Cu2.9Ag0.1SbSe4 [I-42m] has an ML-estimated transverse velocity that is 1.97 km s⁻¹.